Estimated by a model fitted to DFT

crystal & method & work of separation W_sep [J m⁻²] \\
\hline
Pnma IrSi(011) on P6/mmm ZrB2(11-20) & ML-predicted r2SCAN+rVV10 & 4.69 \\